# Learned estimates of DFT results

At the ML-DFT-r2SCAN level, LiBa3IrO6 in C2/c shows an electronic permittivity by r2SCAN of 5.37. According to ML-DFT-HSE06, HB3O5 in P-4c2 has an electronic permittivity of 2.71. At the ML-r2SCAN+U and HSE06 level, CrSnF7 in Cccm shows an electronic permittivity of 2.26. At the ML-r2SCAN and HSE06 level, CuB2Mo4O16 in P-1 shows an electronic permittivity of 3.56. According to ML-DFT-r2SCAN, C3H6NNaO4 in P21/c has an electronic permittivity by r2SCAN of 2.35. According to ML-DFT-r2SCAN, BaV2O6 in C2221 has an electronic permittivity of 4.15. At the ML-DFT-HSE06 level, Cu2MoRuO7 in P-1 shows an electronic permittivity of 6.32. At the ML-r2SCAN and r2SCAN+rVV10 level, Rb3TlRe4Te10 in R3 shows an electronic permittivity of 8.5. At the ML-DFT-HSE06 level, CdSO4 in Cmcm shows an electronic permittivity of 2.71. According to ML-DFT-HSE06, BeZnSn2Sb2P2 in P1 has an electronic permittivity of 12.5. According to ML-r2SCAN and HSE06, InAs3O9 in Cc has an electronic permittivity of 2.83. At the ML-DFT-HSE06 level, Dy2SrGeO6 in P21/c shows an electronic permittivity of 3.75. According to ML-DFT-HSE06, HgGa2Si2Se2 in R-3m has an electronic permittivity of 8.6. At the ML-HSE06, on the structure from r2SCAN+U level, FeCrV2O8 in C2/m shows an electronic permittivity of 4.68. At the ML-DFT-HSE06 level, YIn3Se4 in Cc shows an electronic permittivity of 9.9. At the ML-DFT-HSE06 level, Rb2Mg2Si2O7 in P-31m shows an electronic permittivity of 2.80. At the ML-DFT-r2SCAN level, LaCl2·H2O in Pnma shows an electronic permittivity of 3.27. According to ML-r2SCAN and r2SCAN+rVV10, Zn6Cd9Hg5Te20 in Pmm2 has an electronic permittivity of 8.9. At the ML-r2SCAN+U and HSE06 level, Sr2MnSi2O7 melilite shows an electronic permittivity of 2.75. According to ML-r2SCAN and r2SCAN+rVV10, KSrPS4 in Pnma has an electronic permittivity of 3.82. According to ML-DFT-r2SCAN, K3Sc3SnS8 in R-3m has an electronic permittivity by r2SCAN of 5.19. At the ML-DFT-HSE06 level, Al2Be2O5 in P-1 shows an electronic permittivity of 2.91. According to ML-DFT-HSE06, Ag2ZnSiSe3S in Cm has an electronic permittivity of 6.24. According to ML-DFT-HSE06, La4Mn3Ga3As3O21 in C2/c has an electronic permittivity of 3.74.